Machine-learning estimates for real and hypothetical materials (not simulated directly)

## ClH₄Gd(P₂O₄)₂·H₂O (space group P2/c)
ML-r2SCAN+rVV10 results
remark: without LO-TO splitting
highest optical phonon frequency at Γ: 2926 1/cm

## F-43m BN(100) on I4/mmm Cs2HgO2(110)
ML-r2SCAN+rVV10 with HSE06 band edges results
valence-band offset (film minus the substrate): 0.86 eV